README: all listed values are machine-learned estimates of what the stated method would give and should not be cited as calculations or measurements. Some random noise has been added.

The ML-HSE06 number for the total binding energy of a vacancy with two N and one Se on neighbouring lattice sites in diamond cubic Si (Fd-3m) (remark: all defects neutral) is 7.7 eV.
For reference, the ML-HSE06 binding energy of the complex for neutral defects (> 0 is attractive) for Br on O's site next to Co on La's site in hexagonal La2O3 (P-3m1) is 1.8 eV.
The ML-r2SCAN data give the segregation energy (final minus initial energy as the dopant leaves the semiconductor interior for the best interface site) for the Mo interstitial at the plane of contact between Re and Si(100) (remark: an idealized interface) as -1.8 eV.
The binding energy (neutral pair from neutral constituents, positive means attraction) obtained with ML-HSE06 for the Cr_B-v_B associate in cubic BAs (F-43m, #216) is 1.6 eV.
For an overlayer of Cr(110) on TaC(110) with 4.8 atoms of H per square nanometre at the buried interface (remark: this method has passed no lab check, and failed one on pairs that react), ML-r2SCAN+rVV10 gives the relaxed work of separation (impurity left on the energetically preferred surface) as about 4.0 J/m².
With the ML-r2SCAN functional, the interface segregation energy for one B atom in an interstitial position where VNi₂ meets Ge(100) (remark: an idealized interface) works out to about -3.1 eV.
For NiAl(110)/Si-terminated Ti₃SiC₂(0001) with 10.1 P atoms per square nanometre between film and substrate (remark: not checked against measurements), we find the ML-r2SCAN relaxed interfacial work of separation to be 0.72 J/m².
